Task: estimate the ML-r2SCAN result for Sr<sub>2</sub>Pd<sub>6</sub>Y<sub>3</sub> (space group P-62m).
Answer: fraction of daylight transmitted by a 10-nm-thick film 34.0 %

Task: estimate the ML-r2SCAN result for EuGd<sub>3</sub>Ni<sub>5</sub>As<sub>6</sub>Pd<sub>3</sub> (space group P6<sub>3</sub>/mmc).
Answer: fraction of daylight transmitted by a 10-nm-thick film 32.5 %

Task: estimate the ML-r2SCAN result for ordered YRh<sub>2</sub>In<sub>0.5</sub>Al<sub>1.5</sub> (space group P-4m2).
Answer: fraction of daylight transmitted by a 10-nm-thick film 27.1 %

Q: What does ML-r2SCAN give for SrPdAg<sub>2</sub>In (space group Imm2)?
A: The fraction of daylight transmitted by a 10-nm-thick film is 42.8 %.